compound  symmetry  case  method  remark  result
LuNi2Ge3  I4/mmm  (101) surface  ML-GGA-PBEsol  -  E_vac − E_F 4.20 eV
TiCr2/GaN(10-10)  -  -  ML-r2SCAN with HSE06 band edges  this method failed a lab check  Φ_Bn 0.69 eV
ZnBeS2  Cm, no. 8  absolute temperature 300 K  ML-r²SCAN  -  phonon thermal conductivity of the isotopically pure crystal 21.2 W/(m K)
Ga0.4375Al0.5625P/Ga0.875In0.125P heterojunction grown on GaAs0.125P0.875(110)  -  -  ML-HSE06 + SOC  this method failed a lab check  valence band offset E_v(first layer) − E_v(second layer) -0.39 eV
ZnAl2SiN4  I-42m, no. 121  Al and Si on each other's sites, charge: 0  ML-r²SCAN  -  ΔE for site exchange of a nearby atom pair 0.84 eV
SrTa2Mn3V6Te18  Cc, no. 9  -  ML-r2SCAN+U  -  predicted E_gap 0.00 eV
Sr2InSnN (100)  P2_1/m, no. 11  -  ML-r2SCAN+rVV10  -  E_vac − E_F 2.37 eV
ScW2N5  P2_1/c, no. 14  -  ML-r²SCAN  -  predicted E_gap 1.62 eV
Ru(10-10)–monolayer BiOCl interface  -  -  ML-r2SCAN+rVV10 with HSE06 band edges  this method failed a lab check  Φ_Bn -0.29 eV
TaAl3 on CdS(0001)  -  -  ML-r²SCAN  -  interfacial energy γ 0.54 J/m^2
SrSnSi3O9  P-6c2, no. 188  Si_Sn, in the growth limit that most favours this defect  ML-r2SCAN with HSE06 band edges  further charges may be stable  defect formation energy E^f for a mid-gap Fermi level 0.78 eV
Cs2AgGaF6  Fm-3m  -  ML-r²SCAN  -  E_form -2.70 eV atom⁻¹